In place of calculations or measurements, all entries below give a machine-learned model's estimate of what the named method would yield. Some random noise has been added.

In ML-predicted HSE06, the Eb (neutral pair from neutral constituents, positive if bound) associated with a defect pair of N replacing O and Cu at an interstitial site (N_O–Cu_i) in rhombohedral LaAlO3 is about 3.8 eV.
Entry for Pd$_\text{Al}$-Cl$_\text{O}$ in corundum (Al$_{2}$O$_{3}$): ML-predicted HSE06 association energy (neutral pair from neutral constituents, positive means attraction) = 1.7 eV.
Property: pairing energy for neutral defects (positive = bound); system: the Ti_i–S_i center in GaP; ML-predicted HSE06 value: 1.8 eV.
The ML-predicted HSE06 value of the binding energy (positive means attraction) for neutral pair from neutral constituents for the F–vacancy complex (F(O)–V(O)) in bromellite (BeO) is -0.6 eV.
The ML-predicted HSE06 prediction for the pairing energy (neutral defects, energy released on pairing) of the Ta–Sc complex (Ta<sub>i</sub>–Sc<sub>i</sub>) in zinc-blende ZnSe (F-43m) is about 1.4 eV.
Based on ML-predicted HSE06, the pair binding energy (energy cost of separating the pair) for neutral pair from neutral constituents for a selenium–indium defect pair (Se_O–In_Hf) in m-HfO2 is estimated at about 1.3 eV.
